Estimated by a model fitted to DFT

When V(110) on top of V$_{2}$O$_{5}$(001) is calculated with ML-r²SCAN+rVV10 (remark: this method failed a lab check: a work of adhesion's change between two substrates), the W$_{sep}$ is 3.8 J/m2.
When P-62m CaAgP(10-10) on Fm-3m NaBr(100) is calculated with ML-r²SCAN+rVV10, the W$_{sep}$ is 0.5 J/m2.
We ran ML-r²SCAN+rVV10 on Pm-3m KHgF3(100) on P-4m2 InGaAs2(100) [zincblende (110)] and found that its W$_{sep}$ is 1.8 J/m2.
We ran ML-r²SCAN+rVV10 on a monoclinic MoO$_{2}$(010)/hexagonal YSi$_{2}$(10$\bar{1}$0) stack and found that its W$_{sep}$ is 1.9 J/m2.
When Al(111) on top of TaN-ended Ta$_{2}$N(11$\bar{2}$1) is calculated with ML-r²SCAN+rVV10 (remark: this method has passed no lab check, and failed one on pairs that react), the W$_{sep}$ is 3.1 J/m2.
We ran ML-r²SCAN+rVV10 on an orthorhombic Cu$_{2}$SnTe$_{3}$(010)/β-Ta$_{2}$N(11$\bar{2}$$\bar{1}$) stack and found that its W$_{sep}$ is 1.9 J/m2.
We ran ML-r²SCAN+rVV10 on an orthorhombic ZrGe$_{2}$(010)/matlockite-type BaHCl(101) stack (remark: this method failed a lab check: work of separation) and found that its W$_{sep}$ is 1 J/m2.
When an A15 Nb$_{3}$Au(111)/orthorhombic Cu$_{2}$SnTe$_{3}$(101) stack is calculated with ML-r²SCAN+rVV10, the W$_{sep}$ is 2.6 J/m2.
We ran ML-r²SCAN+rVV10 on a hexagonal TaB$_{2}$(0001)/rhombohedral perovskite LaCuO$_{3}$(11$\bar{2}$0) stack and found that its W$_{sep}$ is 5.7 J/m2.
We ran ML-r²SCAN+rVV10 on P63/mmc SrAgP(10-10) on Pnma BaCl2(001) and found that its W$_{sep}$ is 0.5 J/m2.
When a hexagonal TaS$_{2}$(0001)/CrSi2-type TaGe$_{2}$(10$\bar{1}$0) stack is calculated with ML-r²SCAN+rVV10, the W$_{sep}$ is 1.7 J/m2.
When Fm-3m ThSe(100) on P63/mmc Cd(10-11) is calculated with ML-r²SCAN+rVV10, the W$_{sep}$ is 1.4 J/m2.
When a tetragonal Mo$_{5}$Ge$_{3}$(110)/tetragonal YB$_{4}$(001) stack is calculated with ML-r²SCAN+rVV10, the W$_{sep}$ is 3.5 J/m2.
We ran ML-r²SCAN+rVV10 on an orthorhombic Ag$_{3}$Sn(001)/trigonal BaMg$_{2}$Sb$_{2}$(10$\bar{1}$1) stack (remark: this method failed a lab check: work of separation) and found that its W$_{sep}$ is 0.8 J/m2.
When Pnma NiGe(001) on P63/mmc Tm(10-10) is calculated with ML-r²SCAN+rVV10, the W$_{sep}$ is 3.8 J/m2.
We ran ML-r²SCAN+rVV10 on a rhombohedral PdCoO$_{2}$(01$\bar{1}$5)/hexagonal Pm(0001) stack and found that its W$_{sep}$ is 4.1 J/m2.